NaCoS2 (space group P-3m1) / ML-r2SCAN meta-GGA / CBM effective mass 0.7 m₀
CsCaWReO8 (space group P2/c) / ML-r2SCAN meta-GGA / CBM effective mass 6 m₀
Na3CaAlZr2O8 (space group P2_12_12) / ML-r2SCAN meta-GGA / CBM effective mass 1.0 m₀
Rb2CdI4 (space group Pbam) / ML-r2SCAN+rVV10 / CBM effective mass 0.4 m₀
Mg3Os2O8 (space group C2/m) / ML-r2SCAN+rVV10 / CBM effective mass 5 m₀
CsKMg2As2 (space group P4mm) / ML-r2SCAN+rVV10 / CBM effective mass 0.21 m₀
ordered Mg0.8Zn0.2S (space group R3m) / ML-r2SCAN+rVV10 / CBM effective mass 0.3 m₀
Sr3Ca2B2SeO14 (space group C2/c) / ML-r2SCAN meta-GGA / CBM effective mass 0.9 m₀
Sr3SeO2 (space group Immm) / ML-r2SCAN+rVV10 / CBM effective mass 0.5 m₀
CaCrSO6 (space group P312) / ML-r2SCAN+U / CBM effective mass 9 m₀
C6Na8FeKN3O10 (space group P2/c) / ML-r2SCAN+U+rVV10 / CBM effective mass 6 m₀
Ba2PdSiO6 (space group P2_1/c) / ML-r2SCAN meta-GGA / CBM effective mass 5 m₀
C20H24ZnCl2Si4 (space group P-1) / ML-r2SCAN+rVV10 / CBM effective mass 4 m₀
COSBr2 (space group P2_1/c) / ML-r2SCAN+rVV10 / CBM effective mass 3 m₀
InICl2 (space group C2/m) / ML-r2SCAN+rVV10 / CBM effective mass 0.6 m₀
Ag5IF4 (space group C2/m) / ML-r2SCAN meta-GGA / CBM effective mass 0.3 m₀
Ge5H6AgN3O2 (space group Fdd2) / ML-r2SCAN+rVV10 / CBM effective mass 0.9 m₀
Y2MgSe4 (space group C2/m) / ML-r2SCAN+rVV10 / CBM effective mass 0.5 m₀
Ca2Mg6TiMn3Mo3O24 (space group Cc) / ML-r2SCAN+U / CBM effective mass 4 m₀
NaAgCaBr4 (space group Imma) / ML-r2SCAN+rVV10 / CBM effective mass 0.4 m₀
BaSc3Si2TeSe3S4 (space group P2_1/m) / ML-r2SCAN+rVV10 / CBM effective mass 1.3 m₀
Cu5O4(PO4)2 (space group P-1) / ML-r2SCAN meta-GGA / CBM effective mass 5 m₀
Ba4OBr6 (space group P6_3mc) / ML-r2SCAN+rVV10 / CBM effective mass 0.5 m₀
Er2ZnS4 (space group P42/mcm) / ML-r2SCAN+rVV10 / CBM effective mass 0.4 m₀
V4SiO10 (space group P4_2/m) / ML-r2SCAN+U / CBM effective mass 4 m₀
PdGeOS2 (space group C2/m) / ML-r2SCAN+rVV10 / CBM effective mass 0.6 m₀
Mg3MoO6 (space group R-3) / ML-r2SCAN meta-GGA / CBM effective mass 3 m₀
CsAgFeCl4 (space group P21) / ML-r2SCAN+U+rVV10 / CBM effective mass 19 m₀
AgSnAuF6 (space group P-31c) / ML-r2SCAN meta-GGA / CBM effective mass 0.5 m₀
NaAl2P3H2O12 (space group P2_1/c) / ML-r2SCAN meta-GGA / CBM effective mass 0.5 m₀
Cs2Sc2PaSe6 (space group C2/m) / ML-r2SCAN+rVV10 / CBM effective mass 1.4 m₀
Be4Zn3Cu4Ge5O19 (space group C2/c) / ML-r2SCAN meta-GGA / CBM effective mass 0.4 m₀